Estimates, from a fitted model

Columns: ML-estimated Debye temperature [K]; ML-estimated linear thermal expansion coefficient [×10⁻⁶ K⁻¹]; ML-estimated melting temperature [K]; ML-estimated highest phonon frequency [cm⁻¹]
In0.9Sn0.1Te: 166 19.4 864 152
Ba0.92Ni4Sn6.04Sb5.96: 267 13.3 1070 205
PCu2Si2: 415 11.0 1090 460
NaSi3: 442 14.2 936 501
CrPRu: 479 9.0 1757 425
Tl2Sn (Fm-3m): 93.0 27.3 458 81.5
TiAsO: 458 11.5 1531 519
Na0.89Co0.16P12Ir3.84: 412 7.5 1632 507
La2Mg2Pt5: 213 12.4 1721 248
MgTaO: 419 8.6 2193 516
LaAlRh4: 309 9.6 1894 319
PrAgSn (P63mc, no. 186): 252 14.4 1538 169
HfIr2: 290 7.2 2835 227
Na0.75Cs0.25HS: 211 28.0 593 2461
RbSeO3: 217 44.1 705 878
Li4FeH8N2O4: 485 19.4 712 2825
W2Mo4S8: 306 8.7 1514 452
CePtGe3: 254 12.9 1458 248
CuSnAu2: 170 19.0 855 164
CaFe4P12: 685 9.0 1511 502
Ti4Co1.94Ir0.06O: 383 10.0 1705 493
AuNi0.75Co0.25RhAg: 249 13.9 1271 231
Ba3LiO: 133 24.6 915 229
MoTe2Nb2: 214 10.7 1750 284